Estimates, from a fitted model

Columns: ML-estimated Debye temperature [K]; ML-estimated enthalpy of formation [eV/atom]; ML-estimated thermal conductivity [W/(m K)]
CsFe2Ge2 | 210, -0.11, 2.1
Ti0.94Mn0.06 | 364, -0.02, 13
NbTaGaVSb | 294, -0.35, 6.4
Ti4.68Zr0.32Sn3 | 334, -0.49, 3.1
TiCoBi (F-43m, no. 216) | 320, -0.36, 13
NdRhCd | 201, -0.58, 16
YbPt3Ge (P4/nmm, no. 129) | 198, -0.87, 10
SrGa0.79Al0.21Ge (P6/mmm, no. 191) | 273, -0.55, 11
Mo5P1.13B1.87 | 496, -0.43, 24
CeHRu2Pt2 (P4/mmm) | 250, -0.49, 11
GdMnBi8B5 | 170, 0.08, 3.7
Sr2Pd2FeAs2O2 (I4/mmm, no. 139) | 236, -1.45, 2.6
NiRuP (Pnma) | 400, -0.55, 11
Mn0.1Ti2.9AlC2 | 743, -0.83, 26
Cu6In5 (C2/c, no. 15) | 254, -0.06, 65
Ga8BRh4 (I41/acd, no. 142) | 336, -0.51, 18
ScCr2 (Fd-3m, no. 227) | 422, 0.01, 24
La0.9Pr0.1FeAsO0.85 | 311, -1.91, 2.8
CuN (I41md, no. 109) | 313, 0.51, 11
GdFe2SiC | 423, -0.49, 4.5
Co0.31Ni0.69 | 465, -0.03, 140
Hf4As6Pd7 (Im-3m) | 238, -0.81, 2.1
SmInNi2 | 257, -0.42, 20
SrTi2 | 233, 0.09, 9